1. crystalline TaWLu2 electrode on amorphous Al2O3, interfacial oxygen 2 nm⁻²: ML-r²SCAN (remark: a learned potential made the glass) unrelaxed work of separation 3.79 J m-2
2. Sc3RuC4 on ZnO(10-10): ML-r²SCAN γ_int -2.67 J m-2
3. I41/amd HfSiO4(110) on P63/mmc MoSe2(0001): ML-r2SCAN+rVV10 with HSE06 band edges valence band offset Ev(HfSiO4) − Ev(MoSe2) -4.20 eV
4. ErPt3 in contact with AlP (001): ML-r²SCAN γ_int 0.40 J m-2
5. Y5C3P (No. 12): ML-r²SCAN bulk modulus K 86 GPa
6. BiTiLa2Te2Se2O16 (No. 62): ML-r²SCAN effective hole mass 13.0 m₀
7. Rh2MgP2(101) surface (No. 139): ML-r²SCAN surface energy γ 0.82 J m-2
8. amorphous Al19Si12.4Ti5.1O63.5: ML-r2SCAN+rVV10 (remark: a learned potential made the glass) gravimetric density 2.89 g/cc
9. KV4O9 (Pc): ML-PBEsol+U high-frequency relative permittivity 5.22
10. CaLuO3 (P1): ML-r2SCAN+U conduction-band effective mass 3.5 m₀
11. Fm-3m Na2Te(110) on P6/mmm YSi2(10-10): ML-r2SCAN+rVV10 (remark: this method failed a lab check) work per unit area to separate the interface into two free surfaces 0.56 J m-2
12. Ni16Sc6Si7 G-phase(100) surface: ML-r²SCAN E_vac − EF 4.12 eV
13. Bi2LaRb4 (No. 122): ML-HSE06+D3 formation enthalpy -0.52 eV atom⁻¹
14. Tl2TiSi(112) surface (No. 139): ML-RPBE energy of hydrogen adsorption with the revised Perdew–Burke–Ernzerhof (RPBE) functional -0.01 eV
15. ordered In0.25Ga1.75O3 (No. 2), Si substituting for Ga: ML-r2SCAN with HSE06 band edges (remark: further charges may be stable) donor level (+1/0) above Ev 3.88 eV
16. Cu2PdSr8(20-1) surface (No. 12): ML-r2SCAN+rVV10 surface energy γ 0.42 J m-2